A fitted model's guesses (not simulated directly):

Task: estimate the ML-r²SCAN result for Ge15 O48 Sr16 V1 (Fm$\bar{3}$m) (remark: without LO-TO splitting).
Answer: highest optical phonon frequency at Γ 806 cm^-1

Q: What does ML-r2SCANh give for Bi1 F12 Li2 O3 Sn2 Ta1 (Cc) (remark: without LO-TO splitting)?
A: The highest optical phonon frequency at Γ is 872 cm^-1.

Task: estimate the ML-r2SCAN+U result for Ruddlesden–Popper Li$_2$La$_2$Ti$_3$O$_{10}$ (remark: without LO-TO splitting).
Answer: highest optical phonon frequency at Γ 876 cm^-1

Task: estimate the ML-r²SCAN result for Ag1 B1 Se3 Zn1 (I$\bar{4}$) (remark: without LO-TO splitting).
Answer: highest optical phonon frequency at Γ 591 cm^-1

Task: estimate the ML-r²SCAN result for As4 Ba1 O6 (P4/mmm) (remark: without LO-TO splitting).
Answer: highest optical phonon frequency at Γ 795 cm^-1

Q: What does ML-r²SCAN give for Cs2 Ga3 K1 O6 (C2/m) (remark: without LO-TO splitting)?
A: The highest optical phonon frequency at Γ is 746 cm^-1.

Task: estimate the ML-PBEsol+U result for Mg3 O6 Re1 (P2$_1$/c) (remark: without LO-TO splitting).
Answer: highest optical phonon frequency at Γ 811 cm^-1

Task: estimate the ML-r²SCAN result for Al2 Au2 Pr1 (I4/mmm) (remark: without LO-TO splitting).
Answer: highest optical phonon frequency at Γ 301 cm^-1

Task: estimate the ML-r2SCAN+U result for Ba2 Fe1 O6 Sb1 (C2/m) (remark: without LO-TO splitting).
Answer: highest optical phonon frequency at Γ 739 cm^-1

Task: estimate the ML-r²SCAN result for BiAs (P63/mmc) (remark: without LO-TO splitting).
Answer: highest optical phonon frequency at Γ 174 cm^-1

Q: What does ML-r²SCAN give for C10H10O2S2 (P21) (remark: without LO-TO splitting)?
A: The highest optical phonon frequency at Γ is 3213 cm^-1.

Task: estimate the ML-r2SCAN+U+rVV10 result for Cl3 Ta1 (P1) (remark: without LO-TO splitting).
Answer: highest optical phonon frequency at Γ 371 cm^-1